Surrogate-model predictions

zircon-type HfSiO4, Co interstitial defect paired with a Fe interstitial defect / estimated hybrid DFT (HSE06) / E_bind (> 0 is attractive) for (Co_{i}–Fe_{i})^••• formed from Co_{i}^•• + Fe_{i}^• -0.49 eV
hexagonal GaN, Hf incorporated on the Ga sublattice paired with a Ga monovacancy / estimated hybrid DFT (HSE06) (remark: shallow levels aren't counted) / (-1/0) defect level above the top of the valence band 1.38 eV
α-Al2O3 (R-3c), N on O's site next to interstitial Fe / ML-estimated hybrid DFT (HSE06) / E_bind (> 0 is attractive) for n-type limit, E_F = E_c 0.28 eV
2H-WSe2 (P63/mmc), Nb on W's site next to interstitial Be / ML-estimated hybrid DFT (HSE06) / E_bind (> 0 is attractive) for (Nb_{W}–Be_{i})^• formed from Nb_{W}′ + Be_{i}^•• 1 eV
4H-SiC, Cl interstitial defect paired with a F interstitial defect / surrogate hybrid DFT (HSE06) / E_bind (> 0 is attractive) for (Cl_{i}–F_{i})^•• formed from Cl_{i}^• + F_{i}^• 0.62 eV
diamond cubic Si (No. 227), Fe interstitial defect paired with a vanadium interstitial defect / estimated hybrid DFT (HSE06) / E_bind (> 0 is attractive) for (Fe_{i}–vanadium_{i})^•• formed from Fe_{i}^• + vanadium_{i}^• 0.24 eV
monoclinic HfO2 (P21/c), vacancy of O next to interstitial N / ML-predicted hybrid DFT (HSE06) / E_bind (> 0 is attractive) for (V_{O}–N_{i})^•••• formed from V_{O}^•• + N_{i}^•• -0.22 eV
HfZrO4 (Pc), Li on Hf's site next to Re on Hf's site, an ordered alloy / estimated hybrid DFT (HSE06) / E_bind (> 0 is attractive) for neutral pair from neutral constituents 6.23 eV